Formula & Space group & System & Method & E_surf [J m-2] \\
\hline
SrBi3P6Ir3O27 & P3121 & (0001) slab & ML-DFT-r2SCAN & 0.8 \\